Surrogate-model predictions

| crystal | functional | remark | work of separation [J/m²] |
|---|---|---|---|
| AlNbO₄ (001)/SrTiO₃ (100) junction | ML-r2SCAN+rVV10 | - | 1.93 |
| P63/mmc LaSeF(10-12) on P63mc BeO(10-10) | ML-r2SCAN+rVV10 | - | 1.2 |
| NbAu₂ (112̄0)/TaN (112̄0) (P6̄m2) junction | ML-r2SCAN+rVV10 | - | 3.8 |
| Ga(010) on PdSi(011) (MnP structure) | ML-r2SCAN+rVV10 | this method has passed no lab check, and failed one on pairs that react | 2.02 |
| film of Os (0001) on PtSi (210) (MnP structure) | ML-r2SCAN+rVV10 | this method has passed no lab check, and failed one on pairs that react | 3.67 |
| CdTe (111)A/SrSi₆N₈ (010) junction | ML-r2SCAN+rVV10 | - | 0.93 |
| Zr₃Te (110)/TiNiSn (110) junction | ML-r2SCAN+rVV10 | this method failed a lab check: work of separation | 3.8 |
| PaAs₂ (001)/YH₂ (110) junction | ML-r2SCAN+rVV10 | - | 1.39 |